All results below come from a machine-learned surrogate that estimates what the named method would give; none is a calculation or measurement. Some random noise has been added.

Method: ML-estimated HSE06; property: pair stabilization energy (energy saved by combining two neutral defects into a neutral complex); structure: a defect pair in InGaAs2 (P-4m2) with a single Nb interstitial next to a single Sb atom replacing As; value: about 0.4 eV.
For monolayer WS2 containing Zn occupying one W site and the Ru-on-W substitution as nearest neighbours, we find the ML-estimated HSE06 binding energy (drop in energy from two distant neutral defects to one neutral pair) to be 1.09 eV.
Density functional theory with ML-estimated HSE06 puts the binding energy (separated minus paired, all defects neutral) for the first-neighbour pair formed by Zn occupying one N site and one Nb atom in an interstitial position in orthorhombic Si2N2O at 3.3 eV.
This section concerns a single vanadium interstitial next to the Ag-on-Mg substitution in rock-salt MgO, whose binding energy (energy released when two neutral defects form a neutral pair) in ML-estimated HSE06 is 5.95 eV.
If ML-estimated HSE06 is used for diamond with a vacancy sitting right next to one vanadium atom in place of a host C atom, the resulting defect-pair binding energy (all species neutral, positive for attraction) is 7.7 eV.
Method: ML-estimated HSE06; property: neutral-pair binding energy; structure: interstitial Mn immediately neighbouring the F_Se substitutional defect in zinc-blende ZnSe; value: about 0.9 eV.
Method: ML-estimated HSE06; property: association energy (energy released on pairing, with all species neutral); structure: one Cr atom in place of a host Ti atom paired with a single W interstitial at nearest-neighbour distance in TiO2 (I41/amd); value: 3.50 eV.
Density functional theory with ML-estimated HSE06 puts the defect binding energy (pair and separate parts all uncharged, positive means bound) for In occupying one Ti site and Co at an interstitial site in adjacent positions in the TiO2 (I41/amd) lattice at 3.77 eV.
Based on ML-estimated HSE06, the binding energy for C (Fd-3m) with Fe on a host lattice site sitting right next to one O atom in place of a host C atom (remark: all defects neutral) is estimated at 5.21 eV.
Here the pair binding energy (neutral charge states, negative if unbound) for the first-neighbour pair formed by Sb substituting for F and La occupying one Ca site in CaF2 is given by ML-estimated HSE06 as 3.04 eV.
With the ML-estimated HSE06 functional, the complex binding energy (sum of the two neutral formation energies minus that of the neutral pair) for the Pd_i defect next to Na at a site normally held by Hf in HfO2 (Pca21) works out to 6.05 eV.
As for interstitial Ti and a single S interstitial in adjacent positions in the bixbyite In2O3 lattice, the pair dissociation energy (energy needed to split the neutral pair into isolated neutral defects) with ML-estimated HSE06 comes out at 3.7 eV.
For the pairwise binding energy of the 1NN complex of Cr occupying one W site with a vacant Se site in monolayer WSe2 (remark: all defects neutral), ML-estimated HSE06 yields 0.7 eV.
Note that the ML-estimated HSE06 pair binding energy (neutral charge states, negative if unbound) for a single Mo atom replacing Sn adjacent to an empty Sn lattice site in SnO2 (P42/mnm) is 2.9 eV.
Here the neutral-state binding energy for zircon, ZrSiO4 containing a single Mo atom replacing Zr and interstitial Sc as nearest neighbours is given by ML-estimated HSE06 as 5.3 eV.
